compound & symmetry & system & method & remark & result \\
\hline
Hf$_{3}$Si$_{2}$N$_{4}$ & C2/m, monoclinic & - & ML-DFT (r2SCAN) & - & interband ε$_{2}$ at 0.75 eV 16.5 \\
C$_{3}$H$_{6}$LiO$_{7}$P & P$\bar{1}$, triclinic & - & ML-r2SCAN+rVV10 & - & density of states effective mass for electrons 8.7 m_0 \\
Ca2Pd3AsSb4 & P-4m2 & - & ML-DFT (r2SCAN) & - & wavelength at the reflectance minimum 494 nm \\
Ba$_{3}$As$_{2}$ (tribarium diarsenide) & Pnma, orthorhombic & - & ML-r2SCAN+rVV10 and r2SCAN & - & electron polaron effective mass 0.43 m_0 \\
SrY2Pt9 & R-3m & - & ML-DFT (r2SCAN) & - & R at λ = 650 nm 62.4 % \\
AgHg$_{2}$AlTe$_{4}$ & Pmn2$_{1}$, orthorhombic & T/K = 300 & ML-r2SCAN+rVV10 & - & frequency at which the normalised accumulated lattice thermal conductivity reaches 50% 17.0 cm^-1 \\
PbLuBi3Si3O13 & P63 & - & ML-DFT (r2SCAN) & - & maximum e$_{33}$ over all directions 1.39 C/m2 \\
HfSnSe2 & P-6m2 & - & ML-DFT (r2SCAN) & - & Young's modulus E 55 GPa \\
BaCa$_{3}$Sm$_{8}$Pt$_{4}$O$_{20}$ & P2$_{1}$/c, monoclinic & $\mathrm{N_{O}}$ & ML-DD-RSH-CAM & further charges may be stable; 4f levels left out & charge-state transition level (0/−) under the CBM 2.58 eV \\
RbTlHgCl$_{6}$ & P312, trigonal & - & ML-r2SCAN+rVV10 & - & hole effective mass in the ab plane 7.5 m_0 \\
CuInCa2 & P3m1 & - & ML-r2SCAN+rVV10 & - & R at λ = 633 nm 65.2 % \\
SrMg$_{2}$NiF$_{8}$ & P$\bar{1}$, triclinic & - & ML-DFT (r2SCAN) & - & C$_{12}$ 41 GPa \\
Ba5Y5Al2B3O20 & P-1 & - & ML-DFT (r2SCAN) & - & intensity of the strongest IR band 3328 km/mol \\
Sr$_{3}$Ge$_{6}$H$_{20}$C$_{8}$N$_{8}$O$_{16}$ & P2$_{1}$/c, monoclinic & - & ML-r2SCAN+rVV10 shifted to the HSE06 gap & - & linear absorption coefficient (direct transitions, 589 nm) 0.0 per μm \\
MnSc$_{2}$Se$_{2}$S$_{2}$ & Cm, monoclinic & - & an ML model of an independent-particle absorption spectrum (r2SCAN+rVV10, shifted to HSE06's gap) & - & Δn at 589 nm 0.181 \\
TbNi₂Al₃ & No. 191 & - & ML-DFT (r2SCAN) & - & R at λ = 650 nm 46.9 % \\
CuPtF$_{6}$ & P$\bar{1}$, triclinic & T/K = 300 & ML-DFT (r2SCAN) & - & heat-carrier mean free path (median) 14.4 nm \\
Ca$_{3}$AuIr$_{3}$Ge$_{2}$ & P$\bar{6}$2m, hexagonal & - & ML-DFT (r2SCAN) & - & solar absorptivity of the opaque material 44.8 % \\
orthorhombic V$_{3}$B$_{4}$(112) contact to cubic MgAl$_{2}$O$_{4}$(110) & - & - & ML-r2SCAN+rVV10 with HSE06 band edges & this method failed a lab check & φ$_{Bp}$ 4.18 eV \\
La4Al6O15 & C2/c & - & ML-r2SCAN + SOC & - & r²SCAN bandgap including SOC 4.90 eV \\
BaNi$_{2}$Se$_{3}$ & P4$_{1}$2$_{1}$2, tetragonal & - & ML-DFT (r2SCAN) & - & Debye temperature 161 K \\
Mg$_{2}$Bi$_{2}$O$_{5}$ & P2$_{1}$/c, monoclinic & T/K = 300 & ML-DFT (r2SCAN) & - & median group velocity of heat-carrying phonons 2.06 km/s \\
Hf3V3C & Fd-3m & - & ML-DFT (r2SCAN) & - & saturation magnetic polarisation J$_{s}$ 0.016 T \\
Y$_{3}$Rh$_{4}$B$_{4}$ & I$\bar{4}$3m, cubic & - & ML-DFT (r2SCAN) & - & C$_{44}$ 51.1 GPa \\
CaNiPt$_{6}$ & P4/mmm, tetragonal & - & ML-DFT (r2SCAN) & - & C$_{13}$ 152 GPa \\
CsRbScF6 & Cmm2 & - & ML-r2SCAN+U & - & minimum lattice thermal conductivity κ$_{min}$ 0.514 W/(m·K) \\
In$_{3}$AlAs$_{4}$ & P$\bar{4}$3m, cubic & $\mathrm{Sn_{In}}$ & ML-DD-RSH-CAM & further charges may be stable & charge-state transition level (+/0) under the CBM 0.00 eV \\
amorphous Al57Fe34Zr9 oxide & - & - & ML-r2SCAN+rVV10 & a learned potential made the glass & bond length averaged over all bonds 1.916 angstrom \\
Au$_{5}$ZnAl$_{2}$ & I4$_{1}$/amd, tetragonal & - & ML-DFT (r2SCAN) & - & R at λ = 450 nm 69.6 % \\
NaLiCdGeTe4 & I-4 & - & ML-HSE06+D3 & - & estimated E$_{g}$^SOC 1.47 eV \\
Mg3HgSe4 & P-43m & - & ML-r2SCAN+rVV10 & - & Poisson's ratio ν 0.361 \\
Li$_{5}$SiP$_{3}$ & P2$_{1}$/c, monoclinic & - & ML-r2SCAN shifted to the HSE06 gap & - & E$_{onset}$ (direct absorption, α = 1/μm) 2.36 eV \\